Estimated by a model fitted to DFT

BN, substitutional I on the N sublattice diffusing with a N vacancy in the -1 charge state, hexagonal by estimated HSE06 => diffusion barrier 5.71 eV
diamond cubic Si in Fd-3m, Be-on-Si substitution as a nearest neighbour of Ag occupying one Si site by ML-estimated HSE06 (remark: shallow levels aren't counted) => location of ε(0/-1) above the valence band edge 0.27 eV
rutile GeO2, Ge atom at an interstitial site beside Sn substituting for Ge by ML-predicted HSE06 (remark: shallow levels aren't counted) => position of the +2/0 level above the VBM 3.64 eV
HfZrO4 in Pc, Li on the Zr sublattice paired with Re at a site normally held by Zr at nearest-neighbour distance, an ordered alloy by ML-estimated HSE06 => stabilization energy of the pair in Li_Zr(-1) + Re_Zr(+3) → Li_Zr–Re_Zr(+2) 0.82 eV
wurtzite GaN in P63mc, first-neighbour pair formed by an extra Na atom between lattice sites and Zn at a site normally held by Ga by ML-estimated HSE06 => charge-conserving binding energy for Zn_Ga(-1) + Na_i(+1) → Zn_Ga–Na_i(0) 0.71 eV
zinc-blende InP in F-43m, nickel atom at an interstitial site beside an extra, interstitial sodium atom by ML-predicted HSE06 => pair binding energy at total charge +2 -0.22 eV
zinc-blende GaAs, Se on As's site next to W on Ga's site by surrogate HSE06 => binding energy evaluated at the conduction band's bottom 0.75 eV
wurtzite AlN in P63mc, 1NN complex of the Li-on-Al substitution with Mn occupying one Al site by surrogate HSE06 => binding energy of the complex formed via Li_Al(-1) + Mn_Al(0) → Li_Al–Mn_Al(-1) 0.96 eV
m-HfO2, Nb on Hf's site next to Ti on Hf's site by surrogate HSE06 (remark: shallow levels aren't counted) => CBM-referenced depth of ε(-1/-2) 0.92 eV
SnO, +3 state of mobile interstitial La, tetragonal by ML-predicted HSE06 => hopping barrier for long-range diffusion 1.15 eV
crystalline InGaZnO4, with Ga and Zn ordered in rows, single In vacancy with a single As atom replacing Zn as its nearest neighbour by estimated HSE06 => binding energy (Fermi level at the valence band's top) 0.01 eV
diamond, As on C's site next to interstitial F by estimated HSE06 => charge-conserving binding energy for As_C(+1) + F_i(-1) → As_C–F_i(0) 0.89 eV
bulk 2H-MoS2, mobile interstitial P in the +3 charge state by ML-predicted r2SCAN => migration enthalpy 1.42 eV
zircon (ZrSiO4), Cl_O-N_O pair by ML-HSE06 (remark: shallow levels aren't counted) => energy of the +2/+1 transition below the conduction band bottom 5.06 eV
beta-Si3N4 in P63/m, complex of the S_N substitutional defect and substitutional Ti on the Si site at nearest-neighbour separation by ML-estimated HSE06 => reaction energy gain for S_N(-1) + Ti_Si(-2) → S_N–Ti_Si(-3) 0.1 eV
beta-SiC, B_Si-Cl_C pair by ML-HSE06 (remark: shallow levels aren't counted) => transition level above valence band (+2/+1) 1.91 eV
bixbyite Y2O3, interstitial Ba atoms in the +2 charge state by surrogate r2SCAN => diffusion barrier 1.82 eV
SiGe, ordered as zinc blende (the real alloy is random), vacancy on the Si site beside W replacing a Si atom by ML-estimated HSE06 (remark: shallow levels aren't counted) => energy of the 0/-1 transition below the conduction band bottom 0.45 eV
Al2O3 in R-3c, N in interstitial configuration carrying total charge -1, corundum by ML-predicted r2SCAN => migration barrier 1.75 eV
monoclinic Ga2O3, one Cl atom in place of a host O atom and the C_Ga substitutional defect on neighbouring sites by ML-predicted HSE06 => binding energy (positive if they attract) (C_Ga(+2) + Cl_O(+1) → C_Ga–Cl_O(+3)) 0.05 eV
zinc-blende GaP, nearest-neighbour configuration of substitutional As on the P site and a single P interstitial by surrogate HSE06 (remark: shallow levels aren't counted) => distance of the 0/-1 level below the conduction band 0.99 eV
zinc-blende GaSb in F-43m, chromium atom at an interstitial site beside sulfur at an antimony site by ML-predicted HSE06 (remark: shallow levels aren't counted) => +1/0 thermodynamic level (from VBM) 0.58 eV
zinc-blende BAs, Y_B bound to a nearest-neighbour B vacancy carrying total charge +3 by ML-predicted HSE06 => rate-limiting migration barrier 3.91 eV
LaAlO3 in R-3c, Br migration by the interstitial mechanism, rhombohedral, charge +3 by ML-predicted r2SCAN => rate-limiting migration barrier 2.18 eV